Surrogate-model predictions

Compound & Case & Theory & Binding energy (positive if they attract) (Fermi level at the conduction band's bottom) [eV] \\
\hline
α-quartz SiO2 & Hf on Si's site next to Y on Si's site & ML-estimated HSE06 & -0.08 \\